Surrogate-model predictions

estimated r2SCAN+rVV10 run on Fm-3m Yb(111) on Fm-3m BaS(100) (remark: this method failed a lab check: work of separation) finished: work of separation W_sep = 0.8 J/m²
estimated r2SCAN+rVV10 run on Al2TiO5(010)/K2SnCl6(110) finished: work of separation W_sep = 0.6 J/m²
estimated r2SCAN+rVV10 run on Sn(100) on Y2SiO5(001) (X2 oxyorthosilicate structure) (remark: this method failed a lab check: a work of adhesion's change between two substrates) finished: work of separation W_sep = 0.6 J/m²
estimated r2SCAN+rVV10 run on ZrH2(112)/Nb(100) finished: work of separation W_sep = 3.4 J/m²
estimated r2SCAN+rVV10 run on Pb(111)/Bi2O3(010) stack (remark: this method failed a lab check: a work of adhesion's change between two substrates) finished: work of separation W_sep = 0.5 J/m²
estimated r2SCAN+rVV10 run on NiAl(110)/PtSb(10-11) finished: work of separation W_sep = 2.4 J/m²
estimated r2SCAN+rVV10 run on P63/mmc Sr(0001) on P63/mmc BN(0001) (remark: this method failed a lab check: work of separation) finished: work of separation W_sep = 0.4 J/m²
estimated r2SCAN+rVV10 run on RbLuSe2(0001)/Cu2S(102) finished: work of separation W_sep = 0.5 J/m²
estimated r2SCAN+rVV10 run on Ru(0001)/Zn3Mo2O9(001) (remark: this method failed a lab check: work of separation) finished: work of separation W_sep = 1.6 J/m²
estimated r2SCAN+rVV10 run on Ag(110)/Ag2SeO4(111) (remark: this method failed a lab check: work of separation) finished: work of separation W_sep = 1.3 J/m²
estimated r2SCAN+rVV10 run on ZnTe(110)/Ca2Ta2O7(110) finished: work of separation W_sep = 0.4 J/m²
estimated r2SCAN+rVV10 run on Ag2F(10-10)/BaSe(100) (remark: this method failed a lab check: work of separation) finished: work of separation W_sep = 1.1 J/m²
estimated r2SCAN+rVV10 run on Pm-3m ScPt(111) on I4/mmm Pt2Si(101) finished: work of separation W_sep = 2.9 J/m²
estimated r2SCAN+rVV10 run on CaCd2Sb2(0001)/LiI(111) finished: work of separation W_sep = 0.4 J/m²
estimated r2SCAN+rVV10 run on Mo3B2(201)/FeSi(110) (remark: this method failed a lab check: work of separation) finished: work of separation W_sep = 4.4 J/m²
estimated r2SCAN+rVV10 run on NbAs2(20-1)/LaOF(101) (remark: this method failed a lab check: work of separation) finished: work of separation W_sep = 0.8 J/m²
estimated r2SCAN+rVV10 run on Zn(0001)/Li2SiO3(100) stack (remark: this method failed a lab check: a work of adhesion's change between two substrates) finished: work of separation W_sep = 0.5 J/m²
estimated r2SCAN+rVV10 run on Pd(111) on NiGe(210) (MnP structure) (remark: this method has passed no lab check, and failed one on pairs that react) finished: work of separation W_sep = 3.4 J/m²
estimated r2SCAN+rVV10 run on Nb3Sn(100)/ThSe(100) finished: work of separation W_sep = 2.1 J/m²
estimated r2SCAN+rVV10 run on hexagonal Co(0001)/tetragonal BaTiO3(100) (remark: this method failed a lab check: work of separation) finished: work of separation W_sep = 1.7 J/m²
estimated r2SCAN+rVV10 run on Li2ZrF6(10-11)/InGaO3(10-10) finished: work of separation W_sep = 0.5 J/m²
estimated r2SCAN+rVV10 run on NbPd3(112)/La4Ti3O12(0001) (remark: this method failed a lab check: work of separation) finished: work of separation W_sep = 1.7 J/m²
estimated r2SCAN+rVV10 run on Sr2Nb5O9(001)/cubic CuI(100) (remark: this method failed a lab check: work of separation) finished: work of separation W_sep = 1 J/m²
estimated r2SCAN+rVV10 run on YSi(001)/Cu3Sn(100) finished: work of separation W_sep = 2 J/m²